ML estimates for known or invented materials (not calculations)

Q: What does ML-r2SCAN give for Hf3Si2Pd15C16 (C2/m)?
A: The hyperbolic spectral bandwidth Δ(ħω) is 0.001 eV.

Q: What does ML-r2SCAN give for LaRh3Cu (Cmcm)?
A: The hyperbolic spectral bandwidth Δ(ħω) is 0.000 eV.

Task: estimate the ML-r2SCAN result for Ru5Ni4Si (P4/mmm).
Answer: hyperbolic spectral bandwidth Δ(ħω) 0.000 eV

Q: What does ML-r2SCAN give for La2RhPt (Amm2)?
A: The hyperbolic spectral bandwidth Δ(ħω) is 0.000 eV.

Task: estimate the ML-r2SCAN result for Sc8IrZn2 (C2/m).
Answer: hyperbolic spectral bandwidth Δ(ħω) 0.000 eV

Task: estimate the ML-r2SCAN result for Rh2PdAu3 (P4/mmm).
Answer: hyperbolic spectral bandwidth Δ(ħω) 0.000 eV

Task: estimate the ML-r2SCAN+rVV10 result for Sc4PdTeSe2 (P2/m).
Answer: hyperbolic spectral bandwidth Δ(ħω) 0.000 eV

Task: estimate the ML-r2SCAN result for RhGaAs (I4mm).
Answer: hyperbolic spectral bandwidth Δ(ħω) 0.000 eV